Calculated results with some random noise added

Crystal & Space group & System & Theory & Remark & Result \\
\hline
C & Fd-3m & oxygen substituting for carbon next to a sulfur atom occupying a carbon site & approximate HSE06 & O_C–S_C(-2) has rearranged away from the named sites & binding energy (attraction positive) for O_C(-2) + S_C(0) → O_C–S_C(-2) 5.98 eV \\
m-HfO2 & - & 1NN complex of Lu on the Hf sublattice with the Nb-on-Hf substitution & approximate HSE06 & - & binding energy (positive if they attract) (Lu_Hf(-1) + Nb_Hf(0) → Lu_Hf–Nb_Hf(-1)) 0.21 eV \\
hafnon, HfSiO4 & - & Y substituting for Hf and Si occupying one Hf site on neighbouring sites & approximate HSE06 & - & charge-conserving binding energy for Si_Hf(+1) + Y_Hf(-1) → Si_Hf–Y_Hf(0) 0.31 eV \\
HfZrO4 & Pc & O_i interstitial, an ordered alloy & approximate HSE06 & the host may rearrange around O_i(+2) & position of the +2/0 level above the VBM 0.57 eV \\